Machine-learning estimates for possibly hypothetical materials (not first-principles results)

silver chromium oxide (AgCrO3) (Pnma, No. 62) by ML-PBEsol+U (remark: without LO-TO splitting) => maximum zone-center phonon frequency (no LO-TO splitting) 860 1/cm
MnCoGeO4 (Pnma, No. 62) by ML-HSE06 (remark: without LO-TO splitting) => maximum zone-center phonon frequency (no LO-TO splitting) 807 1/cm
Ba2IrCu intermetallic (Amm2, No. 38) by ML-r2SCAN (remark: without LO-TO splitting) => maximum zone-center phonon frequency (no LO-TO splitting) 177 1/cm
MgY4OSe6 (P6322, No. 182) by ML-r2SCAN (remark: without LO-TO splitting) => maximum zone-center phonon frequency (no LO-TO splitting) 443 1/cm
Ba2OBr2 (Ibam, No. 72) by ML-HSE06 (remark: without LO-TO splitting) => maximum zone-center phonon frequency (no LO-TO splitting) 411 1/cm
Sb2OF8 (P21, No. 4) by ML-r2SCAN+rVV10 (remark: without LO-TO splitting) => maximum zone-center phonon frequency (no LO-TO splitting) 847 1/cm
boron oxide (P21/m, No. 11) by ML-r2SCAN (remark: without LO-TO splitting) => maximum zone-center phonon frequency (no LO-TO splitting) 1285 1/cm
WMgYNaN4 (Pc, No. 7) by ML-r2SCAN (remark: without LO-TO splitting) => maximum zone-center phonon frequency (no LO-TO splitting) 912 1/cm
Mg2NBr (R-3m) by ML-r2SCAN (remark: without LO-TO splitting) => maximum zone-center phonon frequency (no LO-TO splitting) 560 1/cm
RaSiO3 (C2/c, No. 15) by ML-r2SCAN (remark: without LO-TO splitting) => maximum zone-center phonon frequency (no LO-TO splitting) 1081 1/cm
Mo2Co2Pa2Sr5O18 (Fm-3m, No. 225) by ML-r2SCAN+U (remark: without LO-TO splitting) => maximum zone-center phonon frequency (no LO-TO splitting) 838 1/cm
TiCs2Ge3O9 (P63/m, No. 176) by ML-r2SCANh (remark: without LO-TO splitting) => maximum zone-center phonon frequency (no LO-TO splitting) 955 1/cm
AlLaCO (P63mc, No. 186) by ML-r2SCAN (remark: without LO-TO splitting) => maximum zone-center phonon frequency (no LO-TO splitting) 725 1/cm
RuPtSeO9 (P21/c) by ML-r2SCAN+rVV10 (remark: without LO-TO splitting) => maximum zone-center phonon frequency (no LO-TO splitting) 845 1/cm
sodium zinc indium sulfide (NaZn2InS4) (I-42m, No. 121) by ML-r2SCAN+rVV10 (remark: without LO-TO splitting) => maximum zone-center phonon frequency (no LO-TO splitting) 336 1/cm
yttrium oxyselenide (P-3m1, No. 164) by ML-r2SCAN (remark: without LO-TO splitting) => maximum zone-center phonon frequency (no LO-TO splitting) 459 1/cm